# Properties predicted by machine learning for possibly hypothetical materials (not simulated directly)

We ran ML-HSE06 on CuO12Pd2Sc6 (I4_1/amd, tetragonal) and found that its hole effective mass is 2.91 m₀.
When a Bi3Ru gate on ZrO2 is calculated with ML-r2SCAN (remark: a learned potential made the glass; this method failed a lab check), the effective metal work function is 4.30 eV.
When CaIn2SiAs4 (Imm2) is calculated with ML-r2SCAN, the K0 is 48.8 GPa.
We ran ML-r2SCAN with HSE06 band edges on Ge (110) with a Hf3Si2 overlayer (remark: this method failed a lab check) and found that its Schottky barrier to the conduction band is 0.50 eV.
We ran ML-r2SCAN+rVV10 with HSE06 band edges on the Sn (100)–Y2SiO5 (−111) (X2 oxyorthosilicate type) interface and found that its Schottky barrier to the conduction band is 2.92 eV.
We ran ML-r2SCAN on Au4Cd7LaTb2 (Pbam, orthorhombic) and found that its K0 is 79 GPa.
We ran ML-r2SCAN, quasi-harmonic to first order on AlHf2Y (Cmcm, orthorhombic) and found that its average linear CTE at 300 K (r2SCAN) is 8.4 ppm/K.
We ran ML-r2SCAN+rVV10 on a-BLiAlOx (B:Li:Al = 50:36:14) (remark: a learned potential made the glass) and found that its ΔEf is -2.63 eV atom⁻¹.
We ran ML-r2SCAN on Lu2O7Pb4 (Iba2, orthorhombic) (remark: without LO-TO splitting) and found that its highest Γ-point phonon frequency is 640 cm⁻¹.
We ran ML-HSE06 + SOC on the In0.5625Al0.4375As0.375Sb0.625/Al0.25Ga0.75As0.5Sb0.5 heterojunction, coherently strained to (001)-oriented GaSb (remark: this method failed a lab check) and found that its CBO (second layer − the first layer) is -0.18 eV.
When titanium substituting for vanadium (Ti_V) in LaO4V (I4_1/amd, tetragonal) is calculated with an ML model of the study of a defect (r2SCAN, against HSE06's band edges, with one trapped carrier's self-interaction removed) (remark: further charges may be stable), the mid-gap defect formation energy in the most favourable chemical-potential limit is 0.88 eV.
When the cubic BAs (110)/tetragonal SnO2 (101) interface, lattice match 3 is calculated with ML-r2SCAN+rVV10 (remark: this method failed a lab check), the work of separation is 2.35 J/m2.
When Zr5Ti4Nb6Fe15Au10 (R-3m) is calculated with ML-r2SCAN, the ΔEf is -0.18 eV atom⁻¹.
When AlGaAs2 (001) with a Hf2Ga3 overlayer is calculated with ML-r2SCAN with HSE06 band edges (remark: this method failed a lab check), the Schottky barrier to the conduction band is 0.85 eV.
When the CoAl (110)–LaAlO3 (10−10) (rhombohedral perovskite type) interface is calculated with ML-r2SCAN+rVV10 (remark: this method failed a lab check), the work of separation is 1.07 J/m2.
We ran ML-r2SCAN with HSE06's shift on amorphous titanium lanthanum oxide (La/(Ti+La) = 0.19) (remark: a learned potential made the glass; this method failed a lab check) and found that its predicted Tauc-plot optical bandgap is 4.15 eV.
When KNaReH9 (Pnma) is calculated with ML-r2SCAN, the predicted band gap Eg is 5.60 eV.
We ran ML-r2SCAN on AlBrCl5GaH4SSe (P1, triclinic) and found that its optical dielectric constant calculated with r2SCAN is 2.80.
When Na4BaP2 (R-3m) is calculated with ML-r2SCAN, the optical dielectric constant calculated with r2SCAN is 6.55.
We ran ML-r2SCAN+rVV10 on CaPd5Sn3 (Cmcm) and found that its ΔEf is -0.60 eV atom⁻¹.
When AlBa2GaTe5 (Cmc2_1, orthorhombic) is calculated with ML-r2SCAN+rVV10, the static relative permittivity is 15.5.
When Ba3O6V2 (P-1, triclinic) is calculated with ML-r2SCAN+U, the predicted band gap Eg is 1.10 eV.
We ran ML-r2SCAN on Ra2LaNbN4 (Pmn21) and found that its electronic dielectric constant is 6.02.
We ran ML-HSE06 + SOC on InP/In0.3125Al0.6875As on GaSb(001) (remark: this method failed a lab check) and found that its CBO (second layer − the first layer) is 0.41 eV.
We ran ML-HSE06 on GeHg2P2Se4Zn3 (P-4m2, tetragonal) and found that its predicted band gap Eg is 1.00 eV.
We ran ML-r2SCAN on C15CsO6Ta30 (Cm, monoclinic) and found that its ΔEf is -0.96 eV atom⁻¹.
When P63/mmc V2AlC(0001) on Fm-3m NaI(100), fit 2 is calculated with ML-r2SCAN+rVV10 (remark: this method failed a lab check), the work of separation is 0.76 J/m2.
When Ac2PtSe5 (C2/m, monoclinic) is calculated with ML-HSE06 with spin-orbit coupling, the predicted band gap Eg is 0.72 eV.
When Ga2RaTe4 (I422, tetragonal) is calculated with ML-r2SCAN+rVV10, the electron effective mass is 0.254 m₀.
We ran ML-r2SCAN on an amorphous SiO2/HfO2 stack with an oxide layer whose cations are 50% boron and 50% tantalum (remark: a learned potential made the glass; this method failed a lab check; the HfO2 is largely crystalline) and found that its Vth shift is -0.218 V.
We ran ML-r2SCAN on a B6LaPt12(110) slab (Cmc2_1, orthorhombic) and found that its surface energy is 1.43 J/m2.
When a B3GePd2Ta(101) slab (Cmcm, orthorhombic) is calculated with ML-r2SCAN, the surface energy is 1.30 J/m2.